None of the values below was calculated or measured; each is a machine-learned estimate of what the named method would yield. Some random noise has been added.

Note on ZrIr₃ on Si(111) with one F atom in an interstitial position at the interface (remark: an idealized interface): segregation energy per dopant atom with ML-r²SCAN is about -1.63 eV.
The ML-HSE06 functional places the binding energy of the complex (energy released on pairing) for neutral defects for a defect pair of a vanadium interstitial defect and Ag replacing Ge in zinc-blende Si0.5Ge0.5 (long-range-ordered alloy) at 2.0 eV.
The ML-r²SCAN+rVV10 prediction for the work of separation of the Pd(001)/Al₂O₃(112̄0) (corundum structure) interface after the addition of 1.1e15 atoms/cm² of Cl (remark: this method failed a lab check: a work of adhesion's change between two substrates) is 0.69 J/m².
In the case of an interface between LaGe and Si(111) containing a single Hf interstitial (remark: an idealized interface), the segregation energy per dopant atom from ML-r²SCAN is -1.84 eV.
For the binding energy (energy cost of separating the pair) for neutral pair from neutral constituents for the O(i)–Br(O) center in hafnon (hafnium orthosilicate), the ML-HSE06 value is 3.2 eV.
If ML-r²SCAN is used for a single Ru interstitial at the interface of Ge(111) with an overlayer of Gd₅Si₃ (remark: an idealized interface), the resulting dopant segregation energy (positive if the dopant prefers the semiconductor interior to every interface site) is -4.26 eV.
Property: work of separation (relaxed separated slabs minus the joined interface, per unit area, with the impurity on its preferred side); system: Rh(111) on IrO₂(101) (rutile type) with an amount of Cl equivalent to 2/3 ML between them (remark: this method has passed no lab check, and failed one on pairs that react); ML-r²SCAN+rVV10 value: 0.8 J/m².
For the complex binding energy (neutral pair from neutral constituents, isolated defects minus complex) for a complex of Re at a substitutional site and Cr at a substitutional site in α-germanium, the ML-HSE06 value is 1.52 eV.
